Estimated by a model fitted to DFT

ML-estimated r²SCAN+rVV10 gives I4/mcm Pt₃Ge(101) on Pmc2₁ AlInN₂(010) [wurtzite (10-10)] (remark: this method failed a lab check: work of separation) a work of separation per unit area of 2.48 J m⁻².